Output of a DFT surrogate for possibly hypothetical materials

[ML-DFT (r2SCAN)] La2Rh4ZnSn3 in P-4m2: lowest bulk plasmon energy = 13.0 eV
[ML-DFT (r2SCAN)] Ba3Ca6Cu2Ge5 in C2/m: Poisson's coefficient ν = 0.246
[ML-DD-r2SCANH with spin-orbit coupling] AgAl3P2Se2 in P-4m2: difference between the lowest direct and fundamental band gaps (E_dir − E_g) in DD-r2SCANH = 0.008 eV
[ML-r2SCAN+rVV10 with HSE06 band edges] CaZn2P2(0001) (P-3m1)/MoS2(0001) (P6_3/mmc) junction: electron barrier from MoS2 into CaZn2P2 = 0.98 eV
[ML-DFT (r2SCAN)] Sr2Si3O8 in P-1, at 300 K: phonon thermal diffusivity D_ph = 1.09 mm²/s
[ML-r2SCAN+rVV10] SiO2(100) (P4_12_12)/GdTaO4(11-1) (P2/c) interface: minimum distance across the interface d_min = 1.59 Å
[ML-DFT (r2SCAN)] AgPdGa2 in Fm-3m: real part of the relative permittivity at 633 nm = -11.2
[ML-DFT (r2SCAN)] Ba2Lu3In3O2 in Cmmm: ε_2^inter(1.5 eV) = 18.3